Estimates, from a fitted model

For each compound: ML-estimated volume per atom [Å³ per atom]; ML-estimated modulus of compression [GPa]; ML-estimated melting point T_m [K]; ML-estimated Debye temperature [K]
GaTl3Br3 = 32 18.4 557 111
Eu2Si4Sn6Pt = 23 67 1071 245
PbBr4O12 (P42/n) = 15.7 24.0 498 212
ScPTe4 (Ibca) = 30 24.2 992 170
TiRbSe4 = 28 20.8 889 171
MoC3S2Br7O = 26 10.2 410 133
IH7CdC3O2Cl2 (Pna2_1) = 14.7 10.9 427 188
CoHg2Hf = 17.9 123 1184 188